# Neural-network predictions for real and hypothetical materials (not first-principles results)

Pd4Pt3MnCa2 (P-4m2); ML-DFT-r2SCAN; elastic stiffness constant C33: 184 GPa
BaTa2Ir2 (I4/mmm); ML-DFT-r2SCAN; elastic stiffness constant C33: 158 GPa
W3TcHf12N13 (I4/m); ML-DFT-r2SCAN; elastic stiffness constant C33: 542 GPa
Ga4WLa5 (P2/m); ML-DFT-r2SCAN; elastic stiffness constant C33: 86 GPa
Pt15PdAlNb2Li3 (P-4m2); ML-DFT-r2SCAN; elastic stiffness constant C33: 297 GPa
Sn13Ag2 (P-1); ML-DFT-r2SCAN; elastic stiffness constant C33: 75 GPa
PdSnBa4O2F12 (Fdd2); ML-r2SCAN+U; elastic stiffness constant C33: 86 GPa
Pd3Sr2S10 (P1); ML-r2SCAN+rVV10; elastic stiffness constant C33: 71 GPa
SnAlMnY4C2 (P4/mmm); ML-DFT-r2SCAN; elastic stiffness constant C33: 189 GPa
nickel hexafluorosilicate (R-3); ML-r2SCAN+U; elastic stiffness constant C33: 128 GPa
W3Ir3Ni12Zn3La2 (P4/mmm); ML-DFT-r2SCAN; elastic stiffness constant C33: 246 GPa
Sc3CuP7Au2 (P4/nmm); ML-DFT-r2SCAN; elastic stiffness constant C33: 164 GPa
Ba3MgW2O9 (P63/mmc); ML-DFT-r2SCAN; elastic stiffness constant C33: 242 GPa
Rh5Nb4Ti (P1); ML-DFT-r2SCAN; elastic stiffness constant C33: 343 GPa
Zn3Co2Y4 (P2/m); ML-DFT-r2SCAN; elastic stiffness constant C33: 101 GPa
Nb2Th3GdC6 (P1); ML-DFT-r2SCAN; elastic stiffness constant C33: 292 GPa
Mo2Al3NbYb (I4/mmm); ML-DFT-r2SCAN; elastic stiffness constant C33: 223 GPa
Sc6Zr3Mg4Ca2 (Cmcm); ML-DFT-r2SCAN; elastic stiffness constant C33: 79 GPa
Y3Ge3Cl2 (C2/m); ML-r2SCAN+rVV10; elastic stiffness constant C33: 114 GPa
Nb5Ba3O15 (P4/mbm); ML-DFT-r2SCAN; elastic stiffness constant C33: 335 GPa
Y2CoCuGe4 (Amm2); ML-DFT-r2SCAN; elastic stiffness constant C33: 162 GPa
LiTmSe2 (P-1); ML-DFT-r2SCAN; elastic stiffness constant C33: 85 GPa
Cu2BaO3 (Cmmm); ML-DFT-r2SCAN; elastic stiffness constant C33: 94 GPa
Rb2Sm2SnGeSe4O4 (P21); ML-r2SCAN+rVV10 and r2SCAN; elastic stiffness constant C33: 56 GPa
Ru6Pd5Al (Immm); ML-DFT-r2SCAN; elastic stiffness constant C33: 354 GPa
GaAuTi2 (Cmmm); ML-DFT-r2SCAN; elastic stiffness constant C33: 214 GPa
HgIn3Ti4 (P4/nmm); ML-DFT-r2SCAN; elastic stiffness constant C33: 150 GPa
SnAu2Pt8 (C2/m); ML-DFT-r2SCAN; elastic stiffness constant C33: 295 GPa
Sn3Ca10Te3 (P-62m); ML-DFT-r2SCAN; elastic stiffness constant C33: 69 GPa
SrSnS2F (P4/nmm); ML-DFT-r2SCAN; elastic stiffness constant C33: 63 GPa
La4ZnIn3As8Pd8 (P-3m1); ML-DFT-r2SCAN; elastic stiffness constant C33: 133 GPa
Ba3In3Ni9Ge3Au2 (P4/mmm); ML-DFT-r2SCAN; elastic stiffness constant C33: 96 GPa